# Machine-learning estimates for known or invented materials

[ML-r2SCAN+rVV10] C10H6P8 [P2_1/c]: mean electron effective mass = 2.00 m_e
[ML-r2SCAN+rVV10] RbLiThSe3 [Cmcm]: mean electron effective mass = 0.96 m_e
[ML-r2SCAN] Cs4SiI3 [I-43m]: mean electron effective mass = 0.89 m_e
[ML-r2SCAN+rVV10] Tl3Si2Sn3Hg2P5S20 [C2/m]: mean electron effective mass = 1.02 m_e